* La$_2$BiO$_2$ (103) (I4/mmm) deposited on Ni (110) (Fm$\bar{3}$m), lattice match 2: ML-r²SCAN+rVV10 (remark: this method failed a lab check) interfacial work of separation 2.02 J/m2
* TiAlN$_2$ (001) (P4/mmm) [rock salt (100)] deposited on W$_5$Si$_3$ (101) (I4/mcm), lattice match 4: ML-r²SCAN+rVV10 (remark: this method failed a lab check) interfacial work of separation 3.18 J/m2
* film of rhombohedral LiCoO2(0001) on pyrite-type RuTe2(100): ML-r²SCAN+rVV10 (remark: this method failed a lab check) interfacial work of separation 0.62 J/m2
* Fm-3m BaSe(100) on Pnnm CaBr2(110): ML-r²SCAN+rVV10 (remark: this method failed a lab check) interfacial work of separation 0.29 J/m2
* Cu (100) (Fm$\bar{3}$m) deposited on Cu$_2$CdSiTe$_4$ (001) (I$\bar{4}$2m): ML-r²SCAN+rVV10 (remark: this method failed a lab check) interfacial work of separation 1.35 J/m2
* CdSnP$_2$ (110) (I$\bar{4}$2d) deposited on RuAl$_2$ (001) (Fddd): ML-r²SCAN+rVV10 (remark: this method failed a lab check) interfacial work of separation 1.96 J/m2
* I4/mmm MoSi2(101) on Fm-3m TiN(100), fit 2: ML-r²SCAN+rVV10 (remark: this method failed a lab check) interfacial work of separation 1.66 J/m2
* Ag$_3$Sn (100) (Pmmn) deposited on SmSF (001) (P4/nmm): ML-r²SCAN+rVV10 (remark: this method failed a lab check) interfacial work of separation 0.66 J/m2
* YSe (100) (Fm$\bar{3}$m) deposited on AlGaN$_2$ (100) (Pmc2$_1$) [wurtzite (11-20)]: ML-r²SCAN+rVV10 (remark: this method failed a lab check) interfacial work of separation 1.57 J/m2
* LaOF (100) (P4/nmm) deposited on RuAl (100) (Pm$\bar{3}$m): ML-r²SCAN+rVV10 (remark: this method failed a lab check) interfacial work of separation 1.89 J/m2
* TlSe (110) (I4/mcm) deposited on BaWO$_4$ (101) (I4$_1$/a): ML-r²SCAN+rVV10 (remark: this method failed a lab check) interfacial work of separation 0.42 J/m2
* Fe (110) (Im$\bar{3}$m) deposited on CoSi$_2$ (111) (Fm$\bar{3}$m): ML-r²SCAN+rVV10 (remark: this method failed a lab check) interfacial work of separation 4.08 J/m2
* P63/mmc Ru(10-10) on I-42d AgAlTe2(101): ML-r²SCAN+rVV10 (remark: this method failed a lab check) interfacial work of separation 2.25 J/m2
* P63/mmc Re(10-11) on P-3m1 Pd3P2S8(0001): ML-r²SCAN+rVV10 (remark: this method failed a lab check) interfacial work of separation 2.59 J/m2
* RbH (100) (Fm$\bar{3}$m) deposited on CuPN$_2$ (100) (I$\bar{4}$2d), lattice match 3: ML-r²SCAN+rVV10 (remark: this method failed a lab check) interfacial work of separation 1.27 J/m2
* ZnSnP$_2$ (110) (I$\bar{4}$2d) deposited on TaN (100) (Fm$\bar{3}$m), lattice match 2: ML-r²SCAN+rVV10 (remark: this method failed a lab check) interfacial work of separation 1.56 J/m2
* Pnnm OsP2(101) on Pm-3m NdB6(111): ML-r²SCAN+rVV10 (remark: this method failed a lab check) interfacial work of separation 2.37 J/m2
* Ac (111) (Fm$\bar{3}$m) deposited on Li$_3$Sb (111) (Fm$\bar{3}$m): ML-r²SCAN+rVV10 (remark: this method failed a lab check) interfacial work of separation 0.88 J/m2
* Mo$_2$N (101) (I4$_1$/amd) deposited on PtGe (101) (Pnma): ML-r²SCAN+rVV10 (remark: this method failed a lab check) interfacial work of separation 4.04 J/m2
* NdGa$_2$ (10$\bar{1}$1) (P6/mmm) deposited on CaF$_2$ (111) (Fm$\bar{3}$m): ML-r²SCAN+rVV10 (remark: this method failed a lab check) interfacial work of separation 0.59 J/m2
* I4/mcm Co2B(110) on R-3m Ca2Pt3O8(0001): ML-r²SCAN+rVV10 (remark: this method failed a lab check) interfacial work of separation 2.89 J/m2
* TbAs (100) (Fm$\bar{3}$m) deposited on SiC (110) (F$\bar{4}$3m), lattice match 3: ML-r²SCAN+rVV10 (remark: this method failed a lab check) interfacial work of separation 1.51 J/m2
* Pnma SrRuO3(010) on P63/mmc C(0001): ML-r²SCAN+rVV10 (remark: this method failed a lab check) interfacial work of separation 0.70 J/m2
* SiO$_2$ (100) (P4$_1$2$_1$2) deposited on MnS (100) (Fm$\bar{3}$m): ML-r²SCAN+rVV10 (remark: this method failed a lab check) interfacial work of separation 1.70 J/m2
* I4/mmm Rb2CaH4(001) on Immm K2PtS2(011): ML-r²SCAN+rVV10 (remark: this method failed a lab check) interfacial work of separation 0.32 J/m2
* P4/nmm SnO(001) on R-3m Ba3Sb2Te8(01-15): ML-r²SCAN+rVV10 (remark: this method failed a lab check) interfacial work of separation 0.26 J/m2
* P4/mmm TiAlN2(110) [rock salt (100)] on P-3m1 Ge2As2Te5(0001): ML-r²SCAN+rVV10 (remark: this method failed a lab check) interfacial work of separation 0.78 J/m2
* LaCu$_2$ (0001) (P6/mmm) deposited on CdAs$_2$ (100) (I4$_1$22): ML-r²SCAN+rVV10 (remark: this method failed a lab check) interfacial work of separation 2.05 J/m2
* Fm-3m Xe(111) on Pnma PbBr2(100): ML-r²SCAN+rVV10 (remark: this method failed a lab check) interfacial work of separation 0.12 J/m2
* LiF (100) (Fm$\bar{3}$m) deposited on SnS$_2$ (0001) (P$\bar{3}$m1): ML-r²SCAN+rVV10 (remark: this method failed a lab check) interfacial work of separation 0.24 J/m2
* Fm-3m Al(110) on Pnma MoO3(100): ML-r²SCAN+rVV10 (remark: this method failed a lab check) interfacial work of separation 2.15 J/m2
* HfO$_2$ (111) (Fm$\bar{3}$m) deposited on MoN (10$\bar{1}$0) (P6$_3$mc), lattice match 2: ML-r²SCAN+rVV10 (remark: this method failed a lab check) interfacial work of separation 2.27 J/m2